Task: estimate the ML-r2SCAN+rVV10 result for Na4MgAg2Sb2I13Br [No. 3].
Answer: energy offset between the first and second valence bands 0.126 eV

Q: What does ML-r2SCAN meta-GGA give for Ca2HfOF6 [No. 9]?
A: The energy offset between the first and second valence bands is 0.001 eV.

Task: estimate the ML-r2SCAN meta-GGA result for Ba2Sb2TeO9 [P-1].
Answer: energy offset between the first and second valence bands 0.451 eV

Q: What does ML-r2SCAN+rVV10 give for Cs2CdHfS4 [No. 70]?
A: The energy offset between the first and second valence bands is 0.000 eV.

Q: What does ML-r2SCAN+rVV10 give for MnBe3H4Br3Cl [P2]?
A: The energy offset between the first and second valence bands is 0.016 eV.

Task: estimate the ML-r2SCAN meta-GGA result for Ba3MgON2 [No. 123].
Answer: energy offset between the first and second valence bands 0.005 eV

Q: What does ML-r2SCAN+rVV10 give for C22H20N6O10Zn [No. 2]?
A: The energy offset between the first and second valence bands is 0.081 eV.

Q: What does ML-r2SCAN+rVV10 give for SnC3S8 [R-3m]?
A: The energy offset between the first and second valence bands is 0.025 eV.

Q: What does ML-r2SCAN+rVV10 give for Bi3H27C21O5 [No. 31]?
A: The energy offset between the first and second valence bands is 0.009 eV.

Q: What does ML-r2SCAN meta-GGA give for RbTl2I3 [No. 164]?
A: The energy offset between the first and second valence bands is 0.316 eV.

Task: estimate the ML-r2SCAN meta-GGA result for Th3BiMo2O12 [P42/mnm].
Answer: energy offset between the first and second valence bands 0.002 eV

Task: estimate the ML-r2SCAN+rVV10 result for Sr5O4S [No. 139].
Answer: energy offset between the first and second valence bands 0.000 eV

Task: estimate the ML-r2SCAN meta-GGA result for La3YSi4O14 [R-3m].
Answer: energy offset between the first and second valence bands 0.015 eV

Q: What does ML-r2SCAN meta-GGA give for SnCrH4I [C2/m]?
A: The energy offset between the first and second valence bands is 0.499 eV.

Q: What does ML-r2SCAN+rVV10 give for LaBiSe3 [No. 63]?
A: The energy offset between the first and second valence bands is 0.278 eV.

Task: estimate the ML-r2SCAN meta-GGA result for K2Pu(VO3)6 [No. 14].
Answer: energy offset between the first and second valence bands 0.002 eV

Task: estimate the ML-r2SCAN meta-GGA result for KRhF4 [No. 15].
Answer: energy offset between the first and second valence bands 0.004 eV

Task: estimate the ML-r2SCAN+rVV10 result for MgLiPS3 [No. 12].
Answer: energy offset between the first and second valence bands 0.204 eV

Q: What does ML-r2SCAN meta-GGA give for Ba2Hf2IrAuCl2O4 [P212121]?
A: The energy offset between the first and second valence bands is 0.009 eV.

Q: What does ML-r2SCAN+rVV10 give for KGeN [No. 186]?
A: The energy offset between the first and second valence bands is 0.745 eV.

Task: estimate the ML-r2SCAN+rVV10 result for Ba4SrCaP4 [P21/c].
Answer: energy offset between the first and second valence bands 0.007 eV

Q: What does ML-r2SCAN meta-GGA give for ordered Mg0.2Cd0.8O [No. 156]?
A: The energy offset between the first and second valence bands is 0.000 eV.

Task: estimate the ML-r2SCAN+rVV10 result for K4BiICl2 [No. 10].
Answer: energy offset between the first and second valence bands 0.778 eV

Q: What does ML-r2SCAN+rVV10 give for K2MoO2S2 [No. 15]?
A: The energy offset between the first and second valence bands is 0.414 eV.

Q: What does ML-r2SCAN+rVV10 give for BaZnCu2GeS5 [No. 44]?
A: The energy offset between the first and second valence bands is 0.329 eV.

Q: What does ML-r2SCAN meta-GGA give for K2TbMoO4(PO4) [No. 73]?
A: The energy offset between the first and second valence bands is 0.002 eV.

Task: estimate the ML-r2SCAN meta-GGA result for K2PbHgF8 [No. 10].
Answer: energy offset between the first and second valence bands 0.164 eV

Task: estimate the ML-r2SCAN+rVV10 result for Cd5TeS4 [P3m1].
Answer: energy offset between the first and second valence bands 0.000 eV

Task: estimate the ML-r2SCAN meta-GGA result for Na2AgSeS2F15 [Fmm2].
Answer: energy offset between the first and second valence bands 0.107 eV

Task: estimate the ML-r2SCAN+rVV10 result for Ag4SnSe4 [P-421c].
Answer: energy offset between the first and second valence bands 0.005 eV

Q: What does ML-r2SCAN meta-GGA give for Na2MoO3(TeO3) [No. 14]?
A: The energy offset between the first and second valence bands is 0.001 eV.

Q: What does ML-r2SCAN+rVV10 give for C7H8ScI3Te [No. 14]?
A: The energy offset between the first and second valence bands is 0.003 eV.